Within ML-HSE06, Tl3La2AlSe6 (space group C2/m) is found to have an estimated bandgap energy of 1.53 eV.

Y2C on InGaAs2(001) was studied in ML-r2SCAN with HSE06 band edges (remark: this method failed a lab check), where its Schottky barrier to the conduction band equals -0.43 eV.

Within ML-r2SCAN+D3, amorphous Si17As19Se64 (remark: a learned potential made the glass) is found to have a formation energy per atom of -0.21 eV/atom.

MnAsO3 (space group No. 162) was studied in ML-r2SCAN+U, with HSE06's ε∞, where its static dielectric constant κ equals 10.4.